{"formula": "interface of Ga0.6875In0.3125Sb with Ga0.3125Al0.6875Sb on InAs(001)", "xc": "ML-HSE06 + SOC", "remark": "this method failed a lab check", "CBO (Al0.6875Ga0.3125Sb relative to In0.3125Ga0.6875Sb) [eV]": 0.53}
{"formula": "AgNi3Sr2", "sg": "Cm", "xc": "ML-r2SCAN meta-GGA", "modulus of rigidity (G) [GPa]": 25.9}
{"formula": "chalcopyrite CuInTe2 (001) on a cubic Si (110) substrate", "xc": "ML-r2SCAN+rVV10 with HSE06 band edges", "VBO (CuInTe2 relative to Si) [eV]": 0.30}
{"formula": "fcc copper", "case": "Ru at infinite dilution", "xc": "ML-r2SCAN meta-GGA", "E_sol relative to the pure solute element [eV]": 1.06}